Machine-learning estimates for materials that may not exist:

Calculations on WZr₁₅Cu₈O₄₀ (space group P1) with ML-r2SCAN yield an incompressibility of 175 GPa.
Calculations on Cu₃YP₂ (space group P-3m1) with ML-r2SCAN yield an incompressibility of 119 GPa.
With ML-r2SCAN, we obtain for TcW₃C₂ (space group P-3m1) an incompressibility of 352 GPa.
Calculations on Hf₃C₂O₂ (space group R-3m) with ML-r2SCAN yield an incompressibility of 193 GPa.
Calculations on Cu₂BaAs₄ (space group Pm-3m) with ML-r2SCAN yield an incompressibility of 70 GPa.
Calculations on Al₁₁Ga₃ (space group R32) with ML-r2SCAN yield an incompressibility of 83 GPa.
With ML-r2SCAN, we obtain for W₂FeAgO₈ (space group P-1) an incompressibility of 93 GPa.
Calculations on Zn₅Au₃La (space group P4/mmm) with ML-r2SCAN yield an incompressibility of 98 GPa.
With ML-r2SCAN, we obtain for Co16P15N (space group Cm) an incompressibility of 201 GPa.
Calculations on Cs₂TeSeS (space group Cc) with ML-r2SCAN+rVV10 yield an incompressibility of 17.3 GPa.
Calculations on Ga₂NiSe₄ (space group P-3m1) with ML-r2SCAN+rVV10 yield an incompressibility of 40.0 GPa.
Calculations on Sc₃Li₂Si₅ (space group Cmcm) with ML-r2SCAN yield an incompressibility of 82 GPa.
With ML-r2SCAN, we obtain for Ta11CoSi4 (space group P-1) an incompressibility of 223 GPa.
With ML-r2SCAN, we obtain for PtCaH₃ (space group Pm-3m) an incompressibility of 101 GPa.
Calculations on CdZnS₂ (space group P4₁2₁2) with ML-r2SCAN+rVV10 yield an incompressibility of 67 GPa.
With ML-r2SCAN+U, we obtain for KLiV2Co4O12 (space group C2) an incompressibility of 72 GPa.
With ML-r2SCAN+rVV10, we obtain for CsKZn2Sb2 (space group P-3m1) an incompressibility of 29.3 GPa.
Calculations on Ag3Ba2Cl7 (space group I-4) with ML-r2SCAN+rVV10 yield an incompressibility of 35.5 GPa.
Calculations on Ir₂Sb₂TeS (space group P2₁) with ML-r2SCAN+rVV10 yield an incompressibility of 146 GPa.
Calculations on VAgCsF₆ (space group Pnma) with ML-r2SCAN yield an incompressibility of 29.7 GPa.
Calculations on Mg5Ti4Ga2O13 (space group P1) with ML-r2SCAN yield an incompressibility of 131 GPa.
With ML-r2SCAN, we obtain for Sn₃Fe₁₆Mn₂Ge₃O₃₂ (space group R3) an incompressibility of 137 GPa.
With ML-r2SCAN+U, we obtain for BiCr₇Cl₅F₃₅ (space group P2₁) an incompressibility of 18.3 GPa.
Calculations on ZrPa₂As₃ (space group P-3m1) with ML-r2SCAN yield an incompressibility of 119 GPa.